Estimated by a model fitted to DFT

We ran estimated HSE06 on the H interstitial and an interstitial K atom on neighbouring sites in low quartz (SiO2) and found that its pair binding energy (H_i(-1) + K_i(-1) → H_i–K_i(-2)) is -0.38 eV.
We ran ML-estimated HSE06 on an extra, interstitial Be atom beside Sb substituting for Si in 4H-SiC and found that its complex binding energy for total charge +3 is -1.02 eV.
When a single Cr interstitial and a single Ta atom replacing Al side by side in alpha-Al2O3 in R-3c is calculated with surrogate HSE06 (remark: shallow levels aren't counted), the thermodynamic charge transition level (+3/+2) from the valence band is 3.55 eV.
When Ti on interstitial sites carrying total charge +2 in WSe2 in P63/mmc (bulk 2H) is calculated with ML-r2SCAN, the diffusion barrier is 1.6 eV.
When the K_i-N_i complex in hexagonal La2O3 is calculated with ML-HSE06, the binding energy with pair and constituents neutral is 2.96 eV.
When Ca on Al's site next to Re on Al's site in wurtzite AlN is calculated with surrogate HSE06 (remark: shallow levels aren't counted), the thermodynamic charge transition level (+2/+1) from the valence band is 0.93 eV.
We ran ML-estimated r2SCAN on the Sn_Zn-V_Zn pair in the 0 charge state in zinc-blende ZnS and found that its migration barrier is 1.61 eV.
When silver in place of one gallium atom next to a silicon atom occupying an arsenic site in zinc-blende GaAs is calculated with ML-estimated HSE06 (remark: shallow levels aren't counted), the CBM-referenced depth of ε(-1/-2) is 0.59 eV.
We ran estimated r²SCAN on vanadium migration by the interstitial mechanism in HfO2 in P21/c (monoclinic, charge +3) and found that its migration barrier is 2.62 eV.
When the Mg_B-Sc_B pair in bulk hexagonal BN is calculated with estimated HSE06, the binding energy (Fermi level at mid-gap) is 0.4 eV.
When As substituting C and migrating via a C vacancy [0] in diamond is calculated with estimated HSE06, the energy barrier for diffusion (excluding formation) is 8 eV.
We ran ML-predicted HSE06 on the Sb_Ge-Sr_Ge complex in rutile GeO2 and found that its binding energy in the neutral charge state is 3.18 eV.